- tetragonal NiAl2O4 (P4_122), at 300 K: ML-r2SCAN+U anharmonic phonon line width in % of frequency (heat-capacity-weighted average) 0.68
- orthorhombic RbCeCuS3 (Cmcm), at 300 K: ML-r2SCAN+rVV10 anharmonic phonon line width in % of frequency (heat-capacity-weighted average) 2.29
- rhombohedral Sc2VMoN6 (R3), at 300 K: ML-r2SCAN+U anharmonic phonon line width in % of frequency (heat-capacity-weighted average) 2.85
- rhombohedral SrHf4(PO4)6 (R-3), at 300 K: ML-r²SCAN anharmonic phonon line width in % of frequency (heat-capacity-weighted average) 5.73
- orthorhombic Ba2CrF6 (Immm), at 300 K: ML-r²SCAN anharmonic phonon line width in % of frequency (heat-capacity-weighted average) 6.45
- cubic SrCo2Se4 (Fd-3m), at 300 K: ML-r²SCAN anharmonic phonon line width in % of frequency (heat-capacity-weighted average) 1.61
- triclinic Mg2SnNF5 (P-1), at 300 K: ML-r2SCAN+rVV10 anharmonic phonon line width in % of frequency (heat-capacity-weighted average) 2.98
- As6Se7 (P21/m), at 300 K: ML-r2SCAN+rVV10 anharmonic phonon line width in % of frequency (heat-capacity-weighted average) 2.08